Rough figures, taken from calculations and perturbed at random

{"compound": "polar orthorhombic HfO2", "space_group": "Pca21", "system": "substitutional yttrium on the hafnium sublattice", "method": "approximate HSE06", "transition level above valence band (0/-1) [eV]": 0.5}
{"compound": "α-quartz SiO2", "system": "Mg in place of one Si atom beside a Hf_Si substitution", "method": "approximate HSE06", "binding energy of the complex formed via Hf_Si(0) + Mg_Si(-2) → Hf_Si–Mg_Si(-2) [eV]": -0.43}
{"compound": "wurtzite GaN", "system": "Ca_Ga-F_i complex", "method": "approximate HSE06", "remark": "Ca_Ga–F_i(0) can rearrange into a lower defect; Ca_Ga–F_i can rearrange into a lower defect; F_i can rearrange into a lower defect", "binding energy for all-neutral constituents [eV]": 1.06}
{"compound": "CuAu-I ordered InGaAs2", "system": "V_As vacancy beside Be in place of one Ga atom, an ordered alloy", "method": "approximate HSE06", "binding energy (positive if they attract) (between neutral defects) [eV]": 1.41}
{"compound": "4H-SiC", "system": "nearest-neighbor pair of substitutional magnesium on the silicon sublattice and a Ga_Si substitution", "method": "approximate HSE06", "equilibrium binding energy at the valence band's top [eV]": 0.48}
{"compound": "monoclinic ZrO2", "space_group": "P21/c", "system": "Ge_Zr-O_i complex", "method": "approximate HSE06", "binding energy (positive if they attract) (Fermi level at the conduction band's bottom) [eV]": 0.16}
{"compound": "HfZrO4", "space_group": "Pc", "system": "Si_Hf-W_Hf pair, an ordered alloy", "method": "approximate HSE06", "remark": "some electrons of Si_Hf–W_Hf(-3) may be the host's own; some electrons of Si_Hf–W_Hf(-6) may be the host's own; Si_Hf–W_Hf(-6) may not be converged; the host may rearrange around Si_Hf–W_Hf(-6)", "transition level above valence band (-3/-6) [eV]": 5.32}
{"compound": "CdTe", "space_group": "F-43m", "system": "Cl(i)(+1), zinc-blende", "method": "approximate r2SCAN", "migration energy (in all three dimensions) [eV]": 0.73}
{"compound": "orthorhombic Si2N2O", "system": "N on O's site next to interstitial H", "method": "approximate HSE06", "pair binding energy (N_O(-1) + H_i(+1) → N_O–H_i(0)) [eV]": 2.72}
{"compound": "WSe2", "system": "interstitial N in the 0 charge state, bulk 2H, unpaired electrons: 1", "method": "approximate r2SCAN", "migration barrier (within the (0 0 1) plane) [eV]": 2.15}
{"compound": "theta-Al2O3", "space_group": "C2/m", "system": "H_i defect directly beside Hf substituting for Al", "method": "approximate HSE06", "stabilization energy of the pair in Hf_Al(0) + H_i(-1) → Hf_Al–H_i(-1) [eV]": 0.78}
{"compound": "garnet Y3Al5O12", "system": "Li_i, q = +1", "method": "approximate r2SCAN", "migration barrier (in all three dimensions) [eV]": 0.63}
{"compound": "beta-Si3N4", "system": "C occupying one N site in the first coordination shell of Al substituting for Si", "method": "approximate HSE06", "binding energy of the complex formed via Al_Si(-1) + C_N(-1) → Al_Si–C_N(-2) [eV]": -1.49}
{"compound": "Ir", "space_group": "Fm-3m", "system": "substitutional Si on the Ir sublattice diffusing with a Ir vacancy, fcc", "method": "approximate r2SCAN", "migration enthalpy (in all three dimensions) [eV]": 1.69}
{"compound": "diamond", "system": "first-neighbour pair formed by an empty C lattice site and the Mg_C substitutional defect", "method": "approximate HSE06", "binding energy (positive if they attract) (between neutral defects) [eV]": 8.91}
{"compound": "zinc-blende InP", "space_group": "F-43m", "system": "Be on In's site next to O on P's site", "method": "approximate HSE06", "equilibrium binding energy at the conduction band's bottom [eV]": 0.69}